Estimated by a model fitted to DFT

{"compound": "hexagonal Ta2AlC(0001)/fcc Au(111) stack", "method": "ML-predicted r²SCAN+rVV10", "interfacial work of separation [J/m²]": 4.1}
{"compound": "P-42m AgIn5Se8(001) on P4/nmm Ba2OTe(001)", "method": "ML-predicted r²SCAN+rVV10", "interfacial work of separation [J/m²]": 0.5}
{"compound": "Zn(0001) on WO3(010) (monoclinic tungsten trioxide structure)", "method": "ML-predicted r²SCAN+rVV10", "remark": "this method failed a lab check: a work of adhesion's change between two substrates", "interfacial work of separation [J/m²]": 0.6}
{"compound": "P63/mmc Re(0001) on I41md TaP(001)", "method": "ML-predicted r²SCAN+rVV10", "interfacial work of separation [J/m²]": 5.4}
{"compound": "cubic LiI(100)/cubic CsBr(110) stack", "method": "ML-predicted r²SCAN+rVV10", "interfacial work of separation [J/m²]": 0.3}
{"compound": "hexagonal Sr(10-11)/tetragonal Ti5Se4(110) stack", "method": "ML-predicted r²SCAN+rVV10", "interfacial work of separation [J/m²]": 1.1}
{"compound": "tetragonal TiAl(110)/marcasite-type CuSe2(010) stack", "method": "ML-predicted r²SCAN+rVV10", "interfacial work of separation [J/m²]": 2.6}
{"compound": "P63/mmc AlTi4N3(0001) on I-43m Pd16S7(110)", "method": "ML-predicted r²SCAN+rVV10", "interfacial work of separation [J/m²]": 4.7}